Values estimated by a neural network for materials that may not exist (not calculations)

With ML-r2SCAN+rVV10, we obtain for CdInAlTeSe3 [P1] an E(VB) − E(VB−1) of 0.116 eV.
Calculations on orthorhombic Nb1 Ru2 [Cmmm] with ML-r²SCAN yield a maximum plasma frequency of 6.62 eV.
With ML-r2SCAN shifted to the HSE06 gap + spin-orbit coupling, we obtain for monoclinic Br2 Ca1 N2 [C2/m] a direct absorption edge (α = 10 μm⁻¹) of 6.64 eV.
With ML-r²SCAN, we obtain for orthorhombic Ca1 Cu2 Ga2 [Cmcm] a DOS at EF of 0.392 per eV per atom.
With ML-r²SCAN, we obtain for orthorhombic Al2 Hf6 Si11 Sr1 [Cmme] an average interband ε₂ between 800 and 2500 nm of 32.7.
With ML-r²SCAN, we obtain for orthorhombic PrScO3 an energy separation between the two lowest conduction bands of 0.02 eV.
Calculations on Cr6MnPd [P4/mmm] with ML-r²SCAN yield a cohesive energy Ec of 3.48 eV/atom.
With ML-r²SCAN, we obtain for rhombohedral Gd1 O2 Sc1 [R-3m] a hyperbolic bandwidth of 0.249 eV.